# Estimates from a network trained on simulations (not first-principles results)

With ML-r2SCAN meta-GGA, we obtain for a neutral As monovacancy (VAs) in As1 N1 Sr3 in Pnma, orthorhombic (at the As-rich extreme) a defect formation enthalpy ΔH_f of 4.1 eV.
With ML-HSE06 hybrid DFT, we obtain for Al0.59Y0.26Si0.08Ta0.07O1.61 glass (remark: a learned potential made the glass) an estimated band gap (tail states included) of 5.3 eV.
With ML-r2SCAN meta-GGA, we obtain for non-crystalline Cu36Zr64 (remark: a learned potential made the glass) a dens. of 7.1 g/cc.
With ML-r2SCAN with HSE06 band edges, we obtain for Y2In on an InAs(110) substrate (remark: this method failed a lab check) an n-type barrier height of -0.6 eV.
With ML-r2SCAN meta-GGA, we obtain for Ge11Se53Te36 glass (remark: a learned potential made the glass) a dielectric constant κ (static) of 17.
With ML-r2SCAN meta-GGA, we obtain for La and Zn on each other's sites in La4Zn7Cr6 in C2/m (charge: 0) a close anti-site pair energy of 1.8 eV.
Calculations on a dilute solid solution of scandium in Mn in P4132, cubic with ML-r2SCAN meta-GGA yield a heat of solution ΔH_sol from the pure element of 0.1 eV.
Calculations on F8 In2 Mg3 in C2/m, monoclinic with ML-r2SCAN and r2SCAN+rVV10 yield a low-frequency dielectric constant of 8.